Machine-learning estimates, not calculations

formula	symmetry	system	method	result
sinoite (N2OSi2)	-	defect pair of a C-for-N substitution and a Zn-for-Si substitution	ML-HSE	binding energy (positive if they attract) (C_N(-1) + Zn_Si(-2) → C_N–Zn_Si(-3)) -1.8 eV
alpha-quartz O2Si	-	defect pair of an As-for-Si substitution and a B-for-Si substitution	surrogate HSE	binding energy (positive if they attract) (As_Si(+1) + B_Si(0) → As_Si–B_Si(+1)) 0.28 eV
AlAs	-	defect pair of a Ga-for-Al substitution and a Zr-for-Al substitution	ML-predicted HSE	binding energy (positive if they attract) (Ga_Al(0) + Zr_Al(0) → Ga_Al–Zr_Al(0)) 0.05 eV
HfZrO4	Pc	Mg on Hf's site next to Ta on Zr's site, an ordered alloy	ML-estimated HSE	binding energy (positive if they attract) (Mg_Hf(-2) + Ta_Zr(+1) → Mg_Hf–Ta_Zr(-1)) 0.48 eV
cubic In2O3	-	defect pair of an Al-for-In substitution and a S-for-O substitution	ML-HSE	binding energy (positive if they attract) (Al_In(0) + S_O(+2) → Al_In–S_O(+2)) 0.76 eV
zircon (O4SiZr)	-	defect pair of an As-for-Zr substitution and a Mg-for-Si substitution	ML-predicted HSE	binding energy (positive if they attract) (As_Zr(+1) + Mg_Si(-1) → As_Zr–Mg_Si(0)) 1.3 eV
alpha-Al2O3	R-3c, no. 167	defect pair of a Re-for-Al substitution and an Y-for-Al substitution	ML-HSE	binding energy (positive if they attract) (between neutral defects) 0.28 eV
wurtzite BeO	P63mc	C on O's site next to interstitial Co	ML-HSE	binding energy (positive if they attract) (C_O(-2) + Co_i(-1) → C_O–Co_i(-3)) 0.26 eV